Estimates, from a fitted model

Columns: ML-estimated work function [eV]; ML-estimated highest Raman-active frequency [cm⁻¹]; ML-estimated formation enthalpy [eV/atom]; ML-estimated volume per atom [Å³]
CeV6 (Pm-3m) is 3.32 311 0.03 16.51
PdCo0.8Ni0.2O2 is 5.23 680 -1.04 10.56
Pd3C is 4.75 632 0.04 12.73
Dy0.32Si0.68As6 is 4.82 431 -0.16 23.0
NdO4 is 5.13 1042 -1.97 13.50
Hf0.3Mo1.76Se3 is 5.19 322 -0.79 20.2
Sb0.2S0.8 is 4.98 455 -0.14 25.0
BaBi2O4 is 4.35 641 -1.80 19.15
Y5Si2.2Ge0.8 is 3.11 292 -0.87 24.4
Cs2TbTaFe2O8 is 3.81 814 -2.57 15.99
Cs7H8S2 is 2.76 1331 -0.58 27.8
Zn0.6Sn1.4N2 (P6_3mc) is 4.62 687 -0.05 13.78
Ca2Ni3 is 3.01 274 -0.18 18.12
Li2C is 2.58 1117 -0.11 10.76
SnH6N0.8CBr3O0.2 is 4.73 2947 -0.45 16.59
Ni3Nb2O8 is 5.17 829 -2.13 10.69
CsCa0.98Tm0.02Br1.36Cl1.64 (Pm-3m) is 3.90 247 -2.52 33.8
GaSe2 is 5.19 307 -0.61 25.5
CaF6 is 6.96 788 -1.75 15.03
Rb2ZnI4 is 4.34 169 -1.34 44.2
Hf0.2Nb0.8C is 3.79 651 -0.81 11.28
Zn2AuCl7 is 6.35 408 -0.93 25.6
Re0.99As0.01 is 5.17 136 -0.05 14.65